Approximate values: calculated results with some random noise added.

Q: What is the approximate hybrid DFT (HSE06) pair binding energy for Fermi energy at the valence band edge (positive means attraction) for the F<sub>i</sub>-In<sub>Ge</sub> complex in diamond-cubic germanium (Fd-3m)? A: about 0.83 eV.
The approximate hybrid DFT (HSE06) value of the trap depth E<sub>c</sub> − E<sub>t</sub> (+1/0) for the W<sub>Hf</sub>-Sc<sub>Hf</sub> complex in monoclinic ordered Hf<sub>0.5</sub>Zr<sub>0.5</sub>O<sub>2</sub> (Pc, ordered mixed crystal) is 2.47 eV.
Checked the approximate DFT (r2SCAN) 3D migration barrier for diffusion of the La<sub>Ti</sub>-V<sub>Ti</sub> complex in rutile titania (P4<sub>2</sub>/mnm, 5- charge state) (remark: The guest and the vacancy have formal charges of one sign, so they may repel, and be kept together only by the definition) and got 1.85 eV.
With exchange and correlation described by approximate hybrid DFT (HSE06), the pair binding energy for neutral defects (positive means attraction) for the Na<sub>i</sub>-Ga<sub>Si</sub> complex in α-quartz silicon dioxide is 6.96 eV.
If you need the segregation energy ΔE<sub>seg</sub> vs. bulk for In_Si at the a-Ti<sub>0.50</sub>Si<sub>0.50</sub>/Si contact (plane 4, site 2, 4 Si neighbours, sample 3), approximate r2SCAN (VASP, relaxed) gives -0.8 eV.
